Estimates, from a fitted model

Columns: ML-estimated melting temperature T_m [kelvins]; ML-estimated incompressibility [GPa]; ML-estimated Debye temperature [K]; ML-estimated heat conductivity [W/mK]; ML-estimated maximum zone-centre phonon frequency [cm⁻¹]
Cd0.83Sr0.17F2 is 1270 90 317 1.57 398
PtRh4 is 2051 270 416 108 221
K0.31Cs0.69Cl is 890 18 170 0.84 141
Mo3(HfO4)2 (P21/c, No. 14) is 1937 180 435 4.70 726
Zn22Mo is 871 90 326 38.1 239
NiBr is 848 27 177 10.9 262
TaSb is 2035 140 300 10.1 212
RbDyF4 is 1258 49 273 2.24 430